Surrogate-model predictions

At the ML-r2SCAN+rVV10 level, hexagonal MgB₂ (10-11) on a trigonal Te (10-10) substrate (remark: this method failed a lab check: work of separation) shows a work of separation of 1.44 J/m².
According to ML-r2SCAN+rVV10, CrB-type NiB (110) on a trigonal NiTe₂ (0001) substrate has a work of separation of 1.69 J/m².
According to ML-r2SCAN+rVV10, B2 HoRh (110) on a hexagonal Zn (0001) substrate has a work of separation of 2.22 J/m².
According to ML-r2SCAN+rVV10, Au (001) bonded to OsB₂ (110) (ruthenium diboride type) (remark: this method has passed no lab check, and failed one on pairs that react) has a work of separation of 2.78 J/m².
According to ML-r2SCAN+rVV10, Pt₃Sn (111) bonded to SrO (001) (rock salt type) (remark: this method failed a lab check: a work of adhesion's change between two substrates) has a work of separation of 1.05 J/m².
At the ML-r2SCAN+rVV10 level, fcc Al (100) on a rhombohedral InF₃ (11-20) substrate (remark: this method failed a lab check: work of separation) shows a work of separation of 1.54 J/m².
According to ML-r2SCAN+rVV10, orthorhombic CaCl₂ (100) on a tetragonal BaMoO₄ (001) substrate has a work of separation of 0.51 J/m².
According to ML-r2SCAN+rVV10, orthorhombic LaGaO₃ (001) on a rhombohedral BaTiO₃ (11-20) substrate has a work of separation of 2.83 J/m².
At the ML-r2SCAN+rVV10 level, I4/mmm Sr4As2O(001) on P21 HfZrO4(001) [ferroelectric hafnia (100)] shows a work of separation of 1.28 J/m².
At the ML-r2SCAN+rVV10 level, hexagonal Tm (10-10) on a rhombohedral KPrO₂ (10-14) substrate (remark: this method failed a lab check: work of separation) shows a work of separation of 0.95 J/m².
According to ML-r2SCAN+rVV10, Cu (111) bonded to Ca-terminated CaSnO₃ (010) (orthorhombic perovskite type) (remark: this method failed a lab check: a work of adhesion's change between two substrates) has a work of separation of 0.98 J/m².
According to ML-r2SCAN+rVV10, P63/mmc Ti(0001) on C2/m Ga2O3(100) (remark: this method failed a lab check: work of separation) has a work of separation of 2.75 J/m².
According to ML-r2SCAN+rVV10, CuZn (110) bonded to NiSi (111) (MnP type) (remark: this method has passed no lab check, and failed one on pairs that react) has a work of separation of 2.94 J/m².
According to ML-r2SCAN+rVV10, Pnma Nb2C(201) on Fm-3m ThGe(100) has a work of separation of 2.99 J/m².
According to ML-r2SCAN+rVV10, orthorhombic ZrGe₂ (001) on a bcc Mo (111) substrate has a work of separation of 3.32 J/m².
According to ML-r2SCAN+rVV10, Pmmn Cu3Sn(100) on Pm-3m MgAg(100) has a work of separation of 1.88 J/m².
At the ML-r2SCAN+rVV10 level, P3121 GeO2(10-11) on F-43m BN(110) shows a work of separation of 1.53 J/m².
According to ML-r2SCAN+rVV10, Ca (001) bonded to NbN (110) (rock salt type) (remark: this method has passed no lab check, and failed one on pairs that react) has a work of separation of 2.77 J/m².
According to ML-r2SCAN+rVV10, P-6m2 WC(10-10) on P63/mmc Pt2Si3(0001) has a work of separation of 3.25 J/m².
According to ML-r2SCAN+rVV10, Fm-3m CoSi2(111) on P63/mmc Os(0001) has a work of separation of 4.35 J/m².
According to ML-r2SCAN+rVV10, cubic SrSe (100) on a cubic BaF₂ (111) substrate has a work of separation of 0.43 J/m².
At the ML-r2SCAN+rVV10 level, tetragonal LaOCl (001) on a hexagonal SrAs (10-10) substrate shows a work of separation of 0.6 J/m².
According to ML-r2SCAN+rVV10, rhombohedral Ti₈C₅ (01-15) on an orthorhombic CaCl₂ (010) substrate (remark: this method failed a lab check: work of separation) has a work of separation of 0.98 J/m².
According to ML-r2SCAN+rVV10, cubic YZn (110) on a tetragonal Hf₂Si (101) substrate has a work of separation of 2.68 J/m².
According to ML-r2SCAN+rVV10, hexagonal BaAg₅ (10-10) on a MAX-phase Ti₂AlN (10-10) substrate has a work of separation of 1.5 J/m².
At the ML-r2SCAN+rVV10 level, Fe(110) on KCl(001) (rock salt structure) (remark: this method failed a lab check: a work of adhesion's change between two substrates) shows a work of separation of 0.44 J/m².
According to ML-r2SCAN+rVV10, hexagonal Zr (10-10) on a hexagonal Be (0001) substrate has a work of separation of 3.52 J/m².
According to ML-r2SCAN+rVV10, tetragonal Fe₂B (211) on a cubic YSe (100) substrate has a work of separation of 1.87 J/m².
According to ML-r2SCAN+rVV10, orthorhombic Cu₂SnTe₃ (101) on a rhombohedral La₂GeI₂ (0001) substrate (remark: this method failed a lab check: work of separation) has a work of separation of 0.25 J/m².
At the ML-r2SCAN+rVV10 level, P63/mmc PdTe(10-10) on P63/mmc GaSe(0001) (remark: this method failed a lab check: work of separation) shows a work of separation of 0.26 J/m².
At the ML-r2SCAN+rVV10 level, cubic InSb (110) on a cubic PbTiO₃ (110) substrate shows a work of separation of 0.64 J/m².
At the ML-r2SCAN+rVV10 level, hexagonal NiSb (0001) on a cubic InSb (110) substrate (remark: this method failed a lab check: work of separation) shows a work of separation of 1.85 J/m².